Estimated by a model fitted to DFT

ML-estimated HSE06 predicts that the F_C–V_C complex with charge +1 in SiC (4H) has a migration energy of 3.93 eV.
surrogate HSE06 predicts that one Y atom in place of a host Zr atom adjacent to one W atom in place of a host Zr atom in monoclinic ZrO2 (remark: shallow levels aren't counted) has a transition level below conduction band (+1/0) of 2.05 eV.
ML-predicted HSE06 predicts that a complex of an As_Hf substitution and a vacant Hf site in polar orthorhombic HfO2 has a binding energy, neutral complex from neutral partners of 2.9 eV.